Machine-learning estimates, not calculations

Formula & Theory & Remark & Work of separation [J m-2] \\
\hline
lanthanum (001) in contact with sodium chloride (110) & surrogate r²SCAN+rVV10 & this method failed a lab check: a work of adhesion's change between two substrates & 0.59 \\
orthorhombic barium zinc oxysulfide (110)/cubic hafnium oxide (110) junction & surrogate r²SCAN+rVV10 & - & 1.55 \\
cubic copper(I) iodide (110)/orthorhombic Sr$_3$GeO (100) junction & surrogate r²SCAN+rVV10 & - & 0.63 \\
hexagonal niobium diboride (10$\bar{1}$1)/trigonal platinum diselenide (0001) junction & surrogate r²SCAN+rVV10 & - & 0.72 \\
Pm-3m VIr3(110) on Pm-3m SrMg(100) & surrogate r²SCAN+rVV10 & - & 3.63 \\
Fm-3m Ca(111) on I4/mmm Ba2HfS4(110) & surrogate r²SCAN+rVV10 & this method failed a lab check: work of separation & 1.18 \\
R-3 Mo3Te4(01-12) on Pm-3m BaZrO3(110) & surrogate r²SCAN+rVV10 & this method failed a lab check: work of separation & 0.63 \\
hexagonal BaAg$_5$ (10$\bar{1}$0)/hexagonal hafnium (10$\bar{1}$0) junction & surrogate r²SCAN+rVV10 & - & 2.6 \\
P-6m2 MoC(10-10) on Fddd Ag2SO4(111) & surrogate r²SCAN+rVV10 & this method failed a lab check: work of separation & 1.35 \\
rhombohedral arsenic (0001)/tetragonal copper gallium diselenide (110) junction & surrogate r²SCAN+rVV10 & this method failed a lab check: work of separation & 0.26 \\
hexagonal titanium (0001)/hexagonal zinc sulfide (10$\bar{1}$0) [4H polytype] junction & surrogate r²SCAN+rVV10 & this method failed a lab check: work of separation & 2.39 \\
cubic scandium antimonide (100)/hexagonal cadmium (0001) junction & surrogate r²SCAN+rVV10 & - & 0.81 \\